The numbers that follow are not calculations or measurements: all are machine-learned estimates of what the specified method would give. Some random noise has been added.

Note that the ML-estimated r2SCAN segregation energy (minimum dopant energy over interface sites minus its energy within the semiconductor) for B occupying one Ge site at the interface that Ge(110) forms with La (remark: an idealized interface) is about -0.4 eV.
For a pair of adjacent defects in monolayer MoTe2 comprising P on the Mo sublattice and a single Ca atom replacing Te, the pair stabilization energy (energy saved by combining two neutral defects into a neutral complex) expected from ML-estimated HSE06 is 1.9 eV.
The interfacial segregation energy (energy at the preferred interface site, taking the semiconductor interior as zero) for P on a host lattice site at the interface between Y5Ge3 (Mn5Si3 type) and Si(001) (remark: an idealized interface), according to ML-estimated r2SCAN, is -1.0 eV.
The ML-estimated r2SCAN result for the segregation energy (dopant energy at the best interface site minus that inside the semiconductor) of the Pd_i defect at the interface of YSb on Ge(001) (remark: an idealized interface) is -1.8 eV.
The short answer is that the ML-estimated r2SCAN+rVV10 relaxed work of separation for the Sr(111)-on-W2B(101) (CuAl2 structure) interface carrying 12.3 atoms of B per square nanometre (remark: this method has passed no lab check, and failed one on pairs that react) is 2.9 J/m².
